Estimates, from a fitted model

rhombohedral Na2Sr(CO3)2 (R-3m) possesses an ML-estimated highest optical phonon frequency of 1259 cm-1.
Here we consider InAs0.97N0.03, which has an ML-estimated forbidden gap of 0.39 eV.
We note that La6Pd(GeS7)2 has an ML-estimated optical dielectric constant of 6.3.
The ML-estimated static dielectric constant of SiCrO3 is 10 at ambient temperature.
Slide 4: TbNbSr2O6 at a glance
ML-estimated low-frequency dielectric constant: 26.9
Here we consider La6OsSb2, which has an ML-estimated atomic volume Ω of 30.8 Å³.
Ta2Cr2O11 has an ML-estimated thermal conductivity of 9 W/(m K).
Cu3NbS3.29Se0.71 has an ML-estimated thermal conductivity κ of 2.0 W/(m K).